According to ML-HSE06, ZnC2F6 in P21/c has an estimated direct gap E_g^dir of 7.5 eV.

At the ML-r2SCAN level, orthorhombic strontium thorium oxide (SrThO₃) in Pnma shows an estimated direct gap E_g^dir of 4.7 eV.

At the ML-r2SCAN+U level, monoclinic scandium lutetium vanadium oxide (ScLuV₂O₆) in P2₁ shows an estimated direct gap E_g^dir of 1.1 eV.

According to ML-r2SCAN+rVV10, cubic cesium zirconium iodide (Cs₂ZrI₆) in Fm3̄m has an estimated direct gap E_g^dir of 2.1 eV.

According to ML-HSE06, orthorhombic Na₃IBr₂ in Immm has an estimated direct gap E_g^dir of 4.8 eV.

According to ML-r2SCAN, monoclinic YAlB₂O₆ in C2/c has an estimated direct gap E_g^dir of 6.1 eV.

At the ML-r2SCAN level, rhombohedral lithium rhenium fluoride (LiReF₆) in R3̄ shows an estimated direct gap E_g^dir of 0.4 eV.

At the ML-HSE06 level, trigonal rubidium calcium rhodium chloride (RbCaRhCl₆) in P312 shows an estimated direct gap E_g^dir of 3.7 eV.

At the ML-HSE06 level, triclinic RaSr₂(Se₂)₃ in P1̄ shows an estimated direct gap E_g^dir of 1.8 eV.

At the ML-r2SCAN+U level, ZnCdP2O7 in C2/m shows an estimated direct gap E_g^dir of 4.4 eV.

At the ML-HSE06 level, orthorhombic K₉Ca₁₂Pa₃TeSe₂₃ in Pna2₁ shows an estimated direct gap E_g^dir of 2.4 eV.

At the ML-r2SCAN+rVV10 level, monoclinic KMg₂ZrCrS₆ in Pm shows an estimated direct gap E_g^dir of 1.6 eV.

At the ML-r2SCAN level, Sc6Ti(CN2)2N6 in C2/m shows an estimated direct gap E_g^dir of 1.4 eV.

According to ML-r2SCAN, Ba3SbO5Cl2 in Cmcm has an estimated direct gap E_g^dir of 0.7 eV.

At the ML-r2SCAN+rVV10 level, triclinic C₂H₆BiN₉OSe in P1̄ shows an estimated direct gap E_g^dir of 3.0 eV.

At the ML-r2SCAN+rVV10 level, monoclinic ZnSnSbP in Cc shows an estimated direct gap E_g^dir of 0.6 eV.